Machine-learning estimates, not calculations

1. Fd-3m zinc thioaluminate (100) covered by I41/a calcium tungstate (112): ML-estimated r²SCAN+rVV10 work per unit area to separate the interface into two free surfaces 0.9 J m⁻²
2. Pmmn Ag3Sn(001) on P212121 BeO2H2(001): ML-estimated r²SCAN+rVV10 (remark: this method failed a lab check: work of separation) work per unit area to separate the interface into two free surfaces 0.3 J m⁻²
3. P63/mmc yttrium fluorosulfide (0001) covered by Pm-3m ruthenium aluminide (110): ML-estimated r²SCAN+rVV10 (remark: this method failed a lab check: work of separation) work per unit area to separate the interface into two free surfaces 0.6 J m⁻²
4. Pmc21 ScAlN2(010) [wurtzite (10-10)] covered by P63/mmc Ru2B3(10-12): ML-estimated r²SCAN+rVV10 (remark: this method failed a lab check: work of separation) work per unit area to separate the interface into two free surfaces 3.1 J m⁻²